Neural-network predictions for real and hypothetical materials (not calculations)

With ML-r²SCAN+rVV10, we obtain for Li6Mn2O5F3 in Cc a heat of formation of -2.55 eV atom⁻¹.

Calculations on the zirconium titanium tungsten carbide ZrTi2W3C6 in I222 with ML-r2SCAN yield a heat of formation of -0.54 eV atom⁻¹.